{"formula": "Pt (platinum)", "case": "dilute-limit Ta incorporation", "xc": "ML-DFT (r2SCAN)", "heat of solution ΔH_sol from the pure element [eV]": -3.84}
{"formula": "In₀.₀₆₂₅Al₀.₁₂₅Ga₀.₈₁₂₅As–Al₀.₀₆₂₅Ga₀.₉₃₇₅As₀.₆₂₅P₀.₃₇₅ heterointerface, coherently strained to (001)-oriented GaAs", "xc": "ML-HSE06+SOC", "remark": "this method failed a lab check", "conduction band offset ΔE_c (positive if lower in In₀.₀₆₂₅Al₀.₁₂₅Ga₀.₈₁₂₅As) [eV]": 0.21}
{"formula": "Sn₅InTe₄", "sg": "I4/mmm", "xc": "ML-DFT (r2SCAN)", "ħω_p [eV]": 3.86}
{"formula": "aluminum-boron-carbon glass (6 at.% Al, 6 at.% B and 88 at.% C)", "xc": "ML-DFT (r2SCAN)", "remark": "a learned potential made the glass; the modulus is about 15% above a fully relaxed glass's", "Young modulus [GPa]": 217}
{"formula": "K0.5Ag0.5NbO3/CaZrO3 on SrTiO3(001)", "xc": "an ML model of a dielectric-dependent hybrid+SOC", "remark": "this method failed a lab check", "valence band offset ΔE_v (positive if lower in CaZrO₃) [eV]": 0.85}
{"formula": "PuSb4O12", "sg": "Im-3", "case": "(301) surface", "xc": "ML-DFT (r2SCAN)", "surface energy per unit area [J/m²]": 1.36}
{"formula": "amorphous Co76Zr24 oxide", "xc": "ML-r²SCAN+rVV10", "remark": "a learned potential made the glass", "Young modulus [GPa]": 116}
{"formula": "Ag₃Te₂", "sg": "P4mm", "xc": "ML-r²SCAN+rVV10", "heat of formation [eV atom⁻¹]": -0.01}